Estimates from a network trained on simulations (not first-principles results).

monoclinic barium calcium magnesium silicide (Ba$_2$CaMgSi$_2$) (P2$_1$, monoclinic) by ML-r2SCAN shifted to the HSE06 gap + SOC → refractive index n$_c$ at 589 nm 3.99
tetragonal Ac1 Bi2 Cl1 O4 (P4/mmm, tetragonal) by ML-r2SCAN shifted to the HSE06 gap + SOC → refractive index n$_c$ at 589 nm 2.29
orthorhombic strontium magnesium antimonide (Sr$_2$MgSb$_2$) (Ibam, orthorhombic) by ML-r2SCAN+rVV10 shifted to the HSE06 gap → refractive index n$_c$ at 589 nm 3.73
orthorhombic Cu1 Hf1 K1 S1 Te2 (Cmcm, orthorhombic) by ML-r2SCAN shifted to the HSE06 gap → refractive index n$_c$ at 589 nm 3.57
triclinic C$_6$H$_6$BBrO$_2$ (bromobenzeneboronic acid) (P-1, triclinic) by ML-r2SCAN+rVV10 shifted to the HSE06 gap → refractive index n$_c$ at 589 nm 1.82
Mn2Ti3Nb(BiO4)6 (R3) by ML-r2SCAN+U shifted to the HSE06 gap → refractive index n$_c$ at 589 nm 2.58
orthorhombic Br1 Gd1 Te1 (Pmmn, orthorhombic) by ML-r2SCAN+rVV10 shifted to the HSE06 gap → refractive index n$_c$ at 589 nm 2.45
rhombohedral potassium lithium indium hydride (KLiIn$_2$H$_8$) (R-3, rhombohedral) by ML-r2SCAN shifted to the HSE06 gap → refractive index n$_c$ at 589 nm 1.80
triclinic bismuth cobalt gallium oxide (BiCo$_2$GaO$_5$) (P-1, triclinic) by ML-r2SCAN+U shifted to the HSE06 gap → refractive index n$_c$ at 589 nm 2.25
tetragonal Br2 H5 Mn1 Tl3 V1 (I4/mmm, tetragonal) by ML-r2SCAN+U+rVV10 shifted to the HSE06 gap → refractive index n$_c$ at 589 nm 2.60
LiGd4CuO8 (Cmmm) by ML-r2SCAN shifted to the HSE06 gap → refractive index n$_c$ at 589 nm 2.32
orthorhombic Ca$_2$Sn (dicalcium stannide) (Pba2, orthorhombic) by ML-r2SCAN shifted to the HSE06 gap → refractive index n$_c$ at 589 nm 4.55
tetragonal rubidium copper cadmium fluoride (Rb$_2$CuCdF$_6$) (P4/mmm, tetragonal) by ML-r2SCAN shifted to the HSE06 gap → refractive index n$_c$ at 589 nm 1.53
tetragonal bismuth zinc oxide (Bi$_2$ZnO$_4$) (P4/ncc, tetragonal) by ML-r2SCAN shifted to the HSE06 gap → refractive index n$_c$ at 589 nm 2.29
rhombohedral DyAl$_3$(BO$_3$)$_4$ (dysprosium aluminoborate) (R32, rhombohedral) by ML-r2SCAN shifted to the HSE06 gap → refractive index n$_c$ at 589 nm 1.69
triclinic strontium bismuth rhodium oxide (Sr$_3$BiRhO$_6$) (P1, triclinic) by ML-r2SCAN shifted to the HSE06 gap → refractive index n$_c$ at 589 nm 2.31
monoclinic Li1 O7 P2 Rb3 (Pc, monoclinic) by ML-r2SCAN shifted to the HSE06 gap → refractive index n$_c$ at 589 nm 1.54
triclinic Be1 O45 Rb14 Se7 W7 Zn2 (P-1, triclinic) by ML-r2SCAN shifted to the HSE06 gap → refractive index n$_c$ at 589 nm 1.81
CeBrH2 (Cmcm) by ML-r2SCAN+U shifted to the HSE06 gap → refractive index n$_c$ at 589 nm 2.07
orthorhombic Bi1 Cl1 O2 Pb1 (Cmcm, orthorhombic) by ML-r2SCAN shifted to the HSE06 gap → refractive index n$_c$ at 589 nm 2.37
rhombohedral H4 La2 Te1 (R-3m, rhombohedral) by ML-r2SCAN shifted to the HSE06 gap → refractive index n$_c$ at 589 nm 2.86
Ga3SCl7 (P3m1) by ML-r2SCAN+rVV10 shifted to the HSE06 gap → refractive index n$_c$ at 589 nm 1.92
trigonal As1 Cl6 Cs1 Mg1 (P312, trigonal) by ML-r2SCAN+rVV10 shifted to the HSE06 gap → refractive index n$_c$ at 589 nm 1.89
tetragonal Fe$_2$GeS$_4$ (iron thiogermanate) (P-42m, tetragonal) by ML-r2SCAN+rVV10 shifted to the HSE06 gap → refractive index n$_c$ at 589 nm 2.85